Compound & Symmetry & Theory & Compression modulus [GPa] \\
\hline
Na2Y2Hg3 & R-3m & ML-DFT-r2SCAN & 29 \\
CaZn6Cu9Rh4O23 & Cmcm & ML-DFT-r2SCAN & 178 \\
SrCPd4 & F-43m & ML-DFT-r2SCAN & 130 \\
Ti3GaN & Cmcm & ML-DFT-r2SCAN & 169 \\
Sc2WB6 & P6/mmm & ML-r2SCAN+rVV10 & 247 \\
SrIr2O5 & P42/mnm & ML-r2SCAN+U & 160 \\
LiMnZr4N6 & Pmmm & ML-DFT-r2SCAN & 214 \\
La5CoSi3Ni5Ir & P-4m2 & ML-DFT-r2SCAN & 82 \\
Mg3Dy2Ge3O12 & Ia-3d & ML-DFT-r2SCAN & 126 \\
Mn2Ti3Tc(PO4)6 & P1 & ML-r2SCAN+U & 140 \\
InGa3S4 & P21/m & ML-r2SCAN+rVV10 & 31 \\
Rb3Gd2V3O12 & C2/c & ML-DFT-r2SCAN & 57 \\
Pd4AlSi & Pnma & ML-DFT-r2SCAN & 169 \\
Nb6CrCoSe16 & P2/m & ML-r2SCAN+rVV10 & 40 \\
LaSF & F-43m & ML-r2SCAN+rVV10 & 93 \\
BaCo2AsP & I4mm & ML-DFT-r2SCAN & 83 \\
MgZnSn2 & R3m & ML-DFT-r2SCAN & 48 \\
Sn12P3S6Br2Cl & C2 & ML-r2SCAN+rVV10 & 26 \\
SrSc2Sb2O & P4/mmm & ML-r2SCAN+rVV10 & 68 \\
C9H13LiOS2 & P21/m & ML-r2SCAN+rVV10 & 11 \\
Zr3V3P2C4 & P63/mmc & ML-DFT-PBEsol & 229 \\
HoPb3C6N3O21 & P21/m & ML-r2SCAN+rVV10 & 41 \\
NaBe7Ge7PN16 & P1 & ML-DFT-PBEsol & 190 \\
Sc2AsSe & R-3m & ML-r2SCAN+rVV10 & 92 \\